{"compound": "SrPdTeO6", "space_group": "P312", "system": "interstitial Te", "method": "ML-DFT-HSE06", "remark": "further charges may be stable", "(+1/0) CTL above the VBM [eV]": 2.32}
{"compound": "Ni2Ga3 on c-BN(110)", "method": "ML-DFT-r2SCAN", "interface energy E_int [J m-2]": 3.93}